ML estimates for real and hypothetical materials (not first-principles results)

We ran ML-r2SCAN+rVV10 on hexagonal Na1 Nb1 Se2 (No. 194) and found that its formation energy is -1.20 eV per atom.